Machine-learning estimates, not calculations

Q: What does surrogate r²SCAN+rVV10 give for KZnF₃(100) on a CuPN₂(101) substrate?
A: The work of separation is 0.99 J/m².

Task: estimate the surrogate r²SCAN+rVV10 result for Fm-3m Ni(111) on P63/mmc MoTe2(0001) (remark: this method failed a lab check: work of separation).
Answer: work of separation 1.47 J/m²

Task: estimate the surrogate r²SCAN+rVV10 result for Sn(100) on NaCl(001) (rock salt structure) (remark: this method failed a lab check: a work of adhesion's change between two substrates).
Answer: work of separation 0.28 J/m²

Q: What does surrogate r²SCAN+rVV10 give for MoSi₂(101) on a hexagonal La(0001) substrate?
A: The work of separation is 3.16 J/m².

Task: estimate the surrogate r²SCAN+rVV10 result for KCl(100) on a NaBr(100) substrate.
Answer: work of separation 0.18 J/m²

Q: What does surrogate r²SCAN+rVV10 give for TiGa₃(101) on a SiO₂(001) (I4̄2d) substrate (remark: this method failed a lab check: work of separation)?
A: The work of separation is 2.03 J/m².

Q: What does surrogate r²SCAN+rVV10 give for TaP(001) on an InGaP₂(100) [zincblende (110)] substrate (remark: this method failed a lab check: work of separation)?
A: The work of separation is 3.18 J/m².

Q: What does surrogate r²SCAN+rVV10 give for I4/mcm Ta2B(001) on I-43m Li3NbO4(100) (remark: this method failed a lab check: work of separation)?
A: The work of separation is 1.97 J/m².

Task: estimate the surrogate r²SCAN+rVV10 result for tetragonal MoO₂(101) on a Mo₂B(211) substrate.
Answer: work of separation 3.45 J/m²

Task: estimate the surrogate r²SCAN+rVV10 result for LuIr₂(111) on a hexagonal MoS₂(0001) substrate (remark: this method failed a lab check: work of separation).
Answer: work of separation 1.78 J/m²

Task: estimate the surrogate r²SCAN+rVV10 result for W₂C(111) on a Nb₅Se₄(110) substrate.
Answer: work of separation 2.59 J/m²

Task: estimate the surrogate r²SCAN+rVV10 result for I41/a CaZnF4(112) on I41/amd ThSiO4(100).
Answer: work of separation 1.49 J/m²